| Formula | Space group | Case | Method | Isotopically pure lattice thermal conductivity [W/(m K)] |
|---|---|---|---|---|
| CuGaAl4O8 | F-43m | 300 K | ML-r2SCAN meta-GGA | 7.9 |